Rough figures, taken from calculations and perturbed at random.

In the approximate r2SCAN description of a substitutional Sc impurity (Ga or In site) at the In₀.₂₅Ga₀.₇₅As/GaAs(001) interface (2D concentration of 1.56×10¹⁴ atoms per cm²), the segregation energy from bulk In₀.₂₅Ga₀.₇₅As is about 0.10 eV.
Density functional theory with approximate HSE06 puts the segregation energy from bulk GaSb for interfacial Sb-site N in the InAs/GaSb(001) heterostructure (2D concentration of 1.33×10¹⁴ atoms per cm²) at -0.25 eV.
Question: For the F interstitial at the interface between GaAs and the Ge(110) substrate (2D concentration of 1.46×10¹⁴ atoms per cm²), what is the segregation energy from bulk GaAs in approximate r2SCAN? Answer: about -0.07 eV.
Modelling a substitutional Zn impurity (Ga or In site) at the In₀.₂₅Ga₀.₇₅As/GaAs(001) interface (2D concentration of 1.56×10¹⁴ atoms per cm²) with approximate HSE06, one finds that the segregation energy from bulk In₀.₂₅Ga₀.₇₅As is 0.1 eV.
For the segregation energy from bulk Si of C_Ge or C_Si at the Ge/Si(110) interface (2D concentration of 0.8×10¹⁴ atoms per cm²), approximate r2SCAN yields about -0.04 eV.
The entry for Sc in place of Ga or In at the interface of In0.25Ga0.75N on GaN(0001) (2.85×10¹⁴ per cm²) (remark: a nearly equal site gives another shift) records the approximate r2SCAN segregation energy from bulk In₀.₂₅Ga₀.₇₅N as 0.03 eV.
Question: For interstitial F at the In₀.₂₅Ga₀.₇₅As/GaAs(001) interface (2D concentration of 0.78×10¹⁴ atoms per cm²), what is the segregation energy from bulk GaAs in approximate r2SCAN? Answer: about -0.12 eV.
With approximate r2SCAN, the segregation energy from bulk GaAs for F as an interstitial at the interface of Al0.5Ga0.5As on GaAs(001) (1.56×10¹⁴ per cm²) is about -0.9 eV.
The predicted segregation energy from bulk In₀.₅Ga₀.₅P for interstitial F at the In₀.₅Ga₀.₅P/GaAs(001) interface (2D concentration of 1.56×10¹⁴ atoms per cm²), using approximate r2SCAN, is about -0.3 eV.
Approximate r2SCAN puts the segregation energy from bulk Si₀.₅Ge₀.₅ for the H interstitial at the interface between Si₀.₅Ge₀.₅ and the Ge(001) substrate (2D concentration of 1.55×10¹⁴ atoms per cm²) (remark: the alloy is an ordered stand-in) at about 0.02 eV.
Approximate HSE06 puts the segregation energy from bulk Si for As_Ge or As_Si at the interface between Si and the Si₀.₇₅Ge₀.₂₅(001) substrate (2D concentration of 1.66×10¹⁴ atoms per cm²) (remark: the alloy is an ordered stand-in) at about 0.1 eV.
Our approximate HSE06 estimate of the segregation energy from bulk Si₀.₇₅Ge₀.₂₅ for substitutional B on Ge or Si sites at the Si₀.₇₅Ge₀.₂₅/Si(001) interface (2D concentration of 1.69×10¹⁴ atoms per cm²) (remark: the alloy is an ordered stand-in) is 0.02 eV.
In the approximate HSE06 description of interfacial N-site C in the In₀.₂₅Ga₀.₇₅N/GaN(0001) heterostructure (2D concentration of 2.85×10¹⁴ atoms per cm²), the segregation energy from bulk In₀.₂₅Ga₀.₇₅N is -0.03 eV.
The approximate r2SCAN number for the segregation energy from bulk Ge of Bi in place of Ge at the interface of GaAs on Ge(001) (0.78×10¹⁴ per cm²) is about 0.04 eV.
This section concerns B in place of Al or Ga at the interface of AlN on GaN(0001) (2.85×10¹⁴ per cm²), whose segregation energy from bulk GaN in approximate r2SCAN is 0.00 eV.
In the approximate HSE06 description of the O interstitial at the interface between Si₀.₇₅Ge₀.₂₅ and the Si(001) substrate (2D concentration of 1.69×10¹⁴ atoms per cm²) (remark: the alloy is an ordered stand-in; a nearly equal site gives another shift), the segregation energy from bulk Si₀.₇₅Ge₀.₂₅ is 0.01 eV.
Estimated segregation energy from bulk Ge for the GaAs/Ge(110) heterojunction with Al replacing an interfacial Ge atom (2D concentration of 1.46×10¹⁴ atoms per cm²) (approximate HSE06): about -0.27 eV.
